Surrogate-model predictions

formula	space group	case	functional	result
2H-AlN	-	carbon-antimony pair (Cᵢ–Sb_Al)	ML-HSE06	pair binding energy (positive = bound) for EF at midgap 1.42 eV
m-HfO₂	-	nitrogen-scandium pair (Nᵢ–Sc_Hf)	surrogate HSE06	pair binding energy (positive = bound) for Sc_Hf⁻¹ + Nᵢ⁻¹ -> (Sc_Hf–Nᵢ)⁻² -0.09 eV
alpha-Al₂O₃	-	copper-lanthanum pair (Cuᵢ–La_Al)	ML-estimated HSE06	pair binding energy (positive = bound) for neutral pair from neutral constituents 0.58 eV
β-Si₃N₄	-	vacancy-beryllium pair (Va_N–Be_Si)	ML-estimated HSE06	pair binding energy (positive = bound) for Be_Si⁻² + Va_N⁰ -> (Be_Si–Va_N)⁻² 1.08 eV
monoclinic Ga₂O₃	-	oxygen-nickel pair (Oᵢ–Niᵢ)	ML-estimated HSE06	pair binding energy (positive = bound) for Niᵢ⁰ + Oᵢ⁰ -> (Niᵢ–Oᵢ)⁰ 1.7 eV
zinc blende SiC	-	oxygen-gallium pair (Oᵢ–Ga_Si)	estimated HSE06	pair binding energy (positive = bound) for Ga_Si⁻¹ + Oᵢ⁰ -> (Ga_Si–Oᵢ)⁻¹ -0.16 eV
bixbyite In2O3	Ia-3	Br on O's site next to interstitial Ni	surrogate HSE06	pair binding energy (positive = bound) for neutral pair from neutral constituents 0.17 eV
c-Si	-	tin-gold pair (Sn_Si–Au_Si)	ML-estimated HSE06	pair binding energy (positive = bound) for Au_Si⁺¹ + Sn_Si⁰ -> (Au_Si–Sn_Si)⁺¹ 0.29 eV